According to ML-r2SCAN meta-GGA, CaFeC (P4/nmm) has an absorption cross section per particle volume (C$_{abs}$/V) for a small sphere immersed in water, 700 to 1350 nm of 7.5 μm²/μm³.

According to ML-r2SCAN meta-GGA, Y$_{2}$RuMg (P4/mmm) has an absorption cross section per particle volume (C$_{abs}$/V) for a small sphere immersed in water, 700 to 1350 nm of 6.9 μm²/μm³.

According to ML-r2SCAN meta-GGA, Sr2Pd12Si7 (P-6) has an absorption cross section per particle volume (C$_{abs}$/V) for a small sphere immersed in water, 700 to 1350 nm of 5.2 μm²/μm³.

According to ML-r2SCAN meta-GGA, Ag3In4 (I4/mmm) has an absorption cross section per particle volume (C$_{abs}$/V) for a small sphere immersed in water, 700 to 1350 nm of 2.0 μm²/μm³.

According to ML-r²SCAN+U, SmW$_{4}$O$_{12}$ (Ibam) has an absorption cross section per particle volume (C$_{abs}$/V) for a small sphere immersed in water, 700 to 1350 nm of 22 μm²/μm³.

At the ML-r2SCAN meta-GGA level, Cu$_{3}$Ga (I4/mmm) shows an absorption cross section per particle volume (C$_{abs}$/V) for a small sphere immersed in water, 700 to 1350 nm of 1.1 μm²/μm³.

According to ML-r2SCAN meta-GGA, Mn$_{2}$Mg (I4/mmm) has an absorption cross section per particle volume (C$_{abs}$/V) for a small sphere immersed in water, 700 to 1350 nm of 5.1 μm²/μm³.

According to ML-r2SCAN meta-GGA, Y$_{2}$GaZn$_{3}$ (Fmmm) has an absorption cross section per particle volume (C$_{abs}$/V) for a small sphere immersed in water, 700 to 1350 nm of 6.5 μm²/μm³.

At the ML-r2SCAN meta-GGA level, CaPt$_{6}$Ge$_{4}$ (P$\bar{3}$m1) shows an absorption cross section per particle volume (C$_{abs}$/V) for a small sphere immersed in water, 700 to 1350 nm of 5.8 μm²/μm³.

At the ML-r²SCAN+rVV10 level, Ba10Cu6P3Ir2 (C2/m) shows an absorption cross section per particle volume (C$_{abs}$/V) for a small sphere immersed in water, 700 to 1350 nm of 6.5 μm²/μm³.

According to ML-r2SCAN meta-GGA, Sr$_{2}$CaAl (Fm$\bar{3}$m) has an absorption cross section per particle volume (C$_{abs}$/V) for a small sphere immersed in water, 700 to 1350 nm of 7.5 μm²/μm³.

At the ML-r2SCAN meta-GGA level, Cu$_{2}$AsO$_{6}$ (Cm) shows an absorption cross section per particle volume (C$_{abs}$/V) for a small sphere immersed in water, 700 to 1350 nm of 5.9 μm²/μm³.